ML-r2SCAN+rVV10 gives glassy 74HfO₂–26MgO (mol%) (remark: a learned potential made the glass) a Young's modulus of 147 GPa.
ML-r2SCAN+rVV10 gives glassy Si₆₈N₃₂ (ρ = 3.061 g/cm³) (remark: a learned potential made the glass) a Young's modulus of 212 GPa.
ML-r2SCAN+rVV10 gives glassy Ga₀.₇₅Mg₀.₂₅O₀.₈₃₇N₀.₃₅₉ (remark: a learned potential made the glass) a Young's modulus of 127 GPa.
ML-r2SCAN+rVV10 gives glassy Si₉₀H₁₀ (ρ = 2.154 g/cm³) (remark: a learned potential made the glass) a Young's modulus of 100 GPa.
ML-r2SCAN gives amorphous Ti58Hf36Ni6 (remark: a learned potential made the glass; the modulus is about 15% above a fully relaxed glass's) a Young's modulus of 84 GPa.
ML-r2SCAN+rVV10 gives glassy Lu₆₆B₁₁H₁₃C₁₀ (ρ = 2.402 g/cm³) (remark: a learned potential made the glass) a Young's modulus of 81 GPa.
ML-r2SCAN+rVV10 predicts that glassy 33.3Al₂O₃–50.7HfO₂–16MgO (mol%) (remark: a learned potential made the glass) has a Young's modulus of 150 GPa.
ML-r2SCAN+rVV10 predicts that glassy 96.4SiO₂–3.6P₂O₅ (mol%) (remark: a learned potential made the glass) has a Young's modulus of 65 GPa.